Within ML-DFT-r2SCAN, MgNb4Pt3Si8 in P4/mmm is found to have an elastic constant C13 of 121 GPa. TaPt9Sn2 in P4/mmm was studied in ML-DFT-r2SCAN, where its volume-normalised absorption cross-section of a small spherical particle in water over 400–700 nm equals 8.04 μm²/μm³.